Crystal  Space group  System  Functional  Result
Mo2Rh5Pt5  C2/m, No. 12  neutral Pt vacancy  ML-DFT (r2SCAN)  vacancy-induced change in total magnetic moment 0.00 μB
Y2Ti2O7 (110)/Li2O (111) junction  -  -  ML-r2SCAN+rVV10  interface dipole potential step ΔV 0.7 eV
ThHf2S6  P-31m, No. 162  -  ML-DFT (r2SCAN)  hole effective mass including the polaron correction 1.2 mₑ
Y4PdZn2Al  R3  -  ML-DFT (r2SCAN)  absorption cross section per unit volume of a small sphere in water from 400 to 700 nm 20 μm²/μm³